# Learned estimates of DFT results for materials that may not exist (not first-principles results)

| Compound | Symmetry | Functional | Birefringence at long wavelengths |
|---|---|---|---|
| Rb2CdH5 | P4/mmm | ML-r²SCAN+U shifted to the HSE06 gap | 0.116 |
| triclinic Al<sub>2</sub>La<sub>3</sub>SbH<sub>2</sub>O<sub>11</sub> | P1 | ML-r²SCAN shifted to the HSE06 gap | 0.0221 |
| rhombohedral Zr<sub>2</sub>FeAgF<sub>11</sub> | R-3m | ML-r²SCAN+U shifted to the HSE06 gap | 0.0145 |
| monoclinic NaGaSi<sub>2</sub>O<sub>6</sub> | C2 | ML-r²SCAN shifted to the HSE06 gap | 0.0165 |
| orthorhombic Tl<sub>3</sub>Al<sub>2</sub>V<sub>3</sub>O<sub>12</sub> | Cmc2<sub>1</sub> | ML-r²SCAN shifted to the HSE06 gap | 0.031 |
| monoclinic GdB<sub>2</sub>O<sub>5</sub>H | P2<sub>1</sub> | ML-r²SCAN+U shifted to the HSE06 gap | 0.027 |
| BiCrGeO5 | C2/c | ML-r²SCAN+U+rVV10 shifted to the HSE06 gap | 0.064 |
| YAlF5 | C2/c | ML-r²SCAN+U shifted to the HSE06 gap | 0.052 |